Predictions of a model fitted to DFT for possibly hypothetical materials (not simulated directly):

With ML-r2SCAN, we obtain for the (10-11) surface of ThMn6Ga2Ge4 [P6/mmm] an E_surf of 1.28 J/m2.